Output of a DFT surrogate (not simulated directly).

When substitutional N on the O site (N_O) in GaInNiO4 (R3m) is calculated with ML-HSE06 (remark: further charges may be stable), the (0/-) charge transition level below the CBM is 0.84 eV.

When a La vacancy defect (Vac_La) in In2La2Te3Se3 (P21/m) is calculated with ML-HSE06 (remark: further charges may be stable), the (0/-) charge transition level below the CBM is 1.22 eV.

When substitutional Ni on the Mg site (Ni_Mg) in wurtzite-derived Mg2PN3 is calculated with ML-r2SCAN with HSE06 band edges (remark: further charges may be stable), the (0/-) charge transition level below the CBM is 2.06 eV.

When Ni on Zn's site in Zn5Se4S (R3m) is calculated with ML-r2SCAN with HSE06 band edges (remark: further charges may be stable), the (0/-) charge transition level below the CBM is 0.58 eV.

When substitutional Cl on the S site (Cl_S) in ordered Mg0.25Cd0.75S (Pmn21) is calculated with ML-r2SCAN with HSE06 band edges (remark: further charges may be stable), the (0/-) charge transition level below the CBM is 0.01 eV.

We ran ML-HSE06 on N on S's site in BaS2 (C2/c) (remark: further charges may be stable) and found that its (0/-) charge transition level below the CBM is 0.75 eV.

When substitutional Li on the Ba site (Li_Ba) in TiAc2BaO6 (R3) is calculated with ML-DD-RSH-CAM (remark: further charges may be stable), the (0/-) charge transition level below the CBM is 4.20 eV.

We ran ML-r2SCAN+rVV10 with HSE06 band edges on a P vacancy defect (Vac_P) in SnZn2SiP4 (I-4) (remark: further charges may be stable) and found that its (0/-) charge transition level below the CBM is 0.69 eV.

When substitutional Nb on the Hf site (Nb_Hf) in Hf2N2S (P-3m1) is calculated with ML-r2SCAN with HSE06 band edges (remark: further charges may be stable), the (0/-) charge transition level below the CBM is 0.01 eV.

When substitutional Bi on the Sr site (Bi_Sr) in SrSiTeO6 (P312) is calculated with ML-HSE06 (remark: further charges may be stable), the (0/-) charge transition level below the CBM is 1.04 eV.

When Ba on Be's site in BaBe3Cl8 (Pm-3m) is calculated with ML-r2SCAN with HSE06 band edges (remark: further charges may be stable), the (0/-) charge transition level below the CBM is 0.66 eV.

When a Dy vacancy defect (Vac_Dy) in ZnDyPO (R-3m) is calculated with ML-r2SCAN with HSE06 band edges (remark: further charges may be stable; 4f levels left out), the (0/-) charge transition level below the CBM is 2.07 eV.

When the F self-interstitial (F_i) in AlHF2 (I4/mcm) is calculated with ML-HSE06 (remark: further charges may be stable), the (0/-) charge transition level below the CBM is 5.30 eV.

We ran ML-HSE06 on Nb on Hf's site in Ca6HfO8 (Fm-3m) (remark: further charges may be stable) and found that its (0/-) charge transition level below the CBM is 0.82 eV.

We ran ML-HSE06 on substitutional vanadium on the Ti site in TiBa3S5 (I4/mcm) (remark: further charges may be stable) and found that its (0/-) charge transition level below the CBM is 0.86 eV.

We ran ML-r2SCAN with HSE06 band edges on Pb on Bi's site in DyNiBi (F-43m) (remark: further charges may be stable; 4f levels left out) and found that its (0/-) charge transition level below the CBM is 0.29 eV.